At the ML-r2SCAN+rVV10 level, the Cr(110)/1L GeSe contact shows an unrelaxed work of adhesion of 4.43 J/m^2.
According to ML-r2SCAN+rVV10, monolayer SnO on Pd(100) has an unrelaxed work of adhesion of 2.52 J/m^2.
At the ML-r2SCAN+rVV10 level, the Bi(0001)/1L GaTe contact shows an unrelaxed work of adhesion of 0.23 J/m^2.
At the ML-r2SCAN+rVV10 level, the Re(0001)/1L arsenene contact shows an unrelaxed work of adhesion of 1.74 J/m^2.
At the ML-r2SCAN+rVV10 level, the Pt(100)/1L InSe contact shows an unrelaxed work of adhesion of 1.39 J/m^2.
According to ML-r2SCAN+rVV10, the HfSiS/1L PbI2 contact has an unrelaxed work of adhesion of 0.23 J/m^2.
At the ML-r2SCAN+rVV10 level, monolayer SnS2 on Ni(100) shows an unrelaxed work of adhesion of 5.74 J/m^2.
According to ML-r2SCAN+rVV10, monolayer MoSe2 on TaC(100) has an unrelaxed work of adhesion of 0.72 J/m^2.